Estimates, from a fitted model

ML-estimated band gap [electron volts]:
MnSe$_3$Zn$_2$ 2.87
titanium oxydibromide 2.06
In$_3$Se$_6$Tb 1.00
In$_{0.53}$Ga$_{0.37}$Al$_{0.1}$P$_{0.02}$As$_{0.98}$ 0.97
Bi$_{1.84}$Sb$_{0.16}$Te$_6$Ge$_3$ 0.29
Pb$_{0.74}$Sr$_{0.26}$Se 0.90
EuAg2SnS4 1.87
Cs2MnO3 1.68